Predictions of a model fitted to DFT for real and hypothetical materials (not calculations)

## monoclinic K2Nd2PaTa2SbO14 (P21/c, No. 14)
ML-r2SCAN results
conduction-band effective mass: 8.9 m_e

## ZnGaGeN3 (C222)
ML-r2SCAN results
conduction-band effective mass: 0.190 m_e

## Cs3NaAg2As2 (Pm)
ML-r²SCAN+rVV10 results
conduction-band effective mass: 0.39 m_e

## Ca6B24Sb3As24P (Cmc21)
ML-r²SCAN+rVV10 results
conduction-band effective mass: 0.47 m_e

## C26H22Ag2F14O4Te2 (P-1)
ML-r²SCAN+rVV10 results
conduction-band effective mass: 5.9 m_e

## triclinic C15H14F2N2O (P-1, No. 2)
ML-r²SCAN+rVV10 results
conduction-band effective mass: 6.7 m_e

## triclinic C15H19FN2OS (P-1, No. 2)
ML-r²SCAN+rVV10 results
conduction-band effective mass: 6.4 m_e

## trigonal NiIn(RaF4)2 (P-3, No. 147)
ML-r2SCAN results
conduction-band effective mass: 4.0 m_e

## TiSi6(BH4)4F24 (I222)
ML-r²SCAN+rVV10 results
conduction-band effective mass: 42 m_e

## hexagonal La3HoCdS7 (lanthanum holmium cadmium sulfide) (P63, No. 173)
ML-r2SCAN results
conduction-band effective mass: 1.47 m_e

## Ce2ZrAlCd3P7 (C2/m)
ML-r²SCAN+rVV10 results
conduction-band effective mass: 2.63 m_e

## monoclinic C2H4P12 (P21/c, No. 14)
ML-r²SCAN+rVV10 results
conduction-band effective mass: 1.04 m_e

## triclinic Dy2ScFeS3O3 (P1, No. 1)
ML-r²SCAN+U results
conduction-band effective mass: 10.6 m_e

## orthorhombic CsP2SbO8 (Pnma, No. 62)
ML-r2SCAN results
conduction-band effective mass: 0.89 m_e

## Sc16TiGe15O56 (R-3m)
ML-r2SCAN results
conduction-band effective mass: 4.7 m_e

## Y9Np6Se10Cl50 (Amm2)
ML-r²SCAN+rVV10 results
conduction-band effective mass: 22.2 m_e

## ZnCN2 (R-3m)
ML-r2SCAN results
conduction-band effective mass: 0.69 m_e

## orthorhombic InTmO3 (indium thulium oxide) (Pnma, No. 62)
ML-r²SCAN+U results
conduction-band effective mass: 0.35 m_e

## CaLa2SiN4 (Cmcm)
ML-r2SCAN results
conduction-band effective mass: 0.60 m_e

## Sc3GaTe3S9 (C2/m)
ML-r²SCAN+rVV10 results
conduction-band effective mass: 0.42 m_e

## monoclinic C3H3NaMnO6 (Cc, No. 9)
ML-r²SCAN+U+rVV10 results
conduction-band effective mass: 10.0 m_e

## Gd(NO3)(OH)2 (P21)
ML-r²SCAN+rVV10 results
conduction-band effective mass: 12.7 m_e

## hexagonal Li2NbVS4 (lithium niobium vanadium sulfide) (P-6m2, No. 187)
ML-r2SCAN results
conduction-band effective mass: 1.60 m_e

## monoclinic ordered Zr0.5Ti0.5I3 (C2/m, No. 12)
ML-r²SCAN+U+rVV10 results
conduction-band effective mass: 1.62 m_e